ML-r²SCAN+rVV10 predicts that C₁₆H₁₆BrNO₂ (No. 186) has an estimated electronic band gap of 3.40 eV.